Estimates for ideal, clean interfaces

β-W(100) covered by TbAs(100) | surrogate r2SCAN+rVV10 | work of separation 2.67 J m⁻²
PtAs₂(110) covered by NbB₂(101̄1) | surrogate r2SCAN+rVV10 (remark: this method failed a lab check: work of separation) | work of separation 2.17 J m⁻²